Estimated by a model fitted to DFT

With ML-predicted r2SCAN+rVV10, we obtain for BiTaO4(010) on top of AlP(110) a separation work of 0.95 J/m². Calculations on MgF2(101) on top of SnSe(100) [Pnma] with ML-predicted r2SCAN+rVV10 yield a separation work of 0.28 J/m². Calculations on fcc Co(111) on top of Ca2Si(100) with ML-predicted r2SCAN+rVV10 (remark: this method failed a lab check: work of separation) yield a separation work of 1.3 J/m². Calculations on TbMg(100) on top of PbBrF(001) with ML-predicted r2SCAN+rVV10 (remark: this method failed a lab check: work of separation) yield a separation work of 2 J/m². With ML-predicted r2SCAN+rVV10, we obtain for Rh(111) on top of BaCl2(001) (remark: this method failed a lab check: work of separation) a separation work of 0.71 J/m². With ML-predicted r2SCAN+rVV10, we obtain for Pr2O2Te(101) on top of BaS3(100) a separation work of 0.88 J/m². Calculations on Rh(111) on top of Pd2Si(11-21) with ML-predicted r2SCAN+rVV10 yield a separation work of 4.23 J/m². With ML-predicted r2SCAN+rVV10, we obtain for P-6m2 TaN(10-10) on P-3m1 Ni2In3(01-11) a separation work of 1.26 J/m².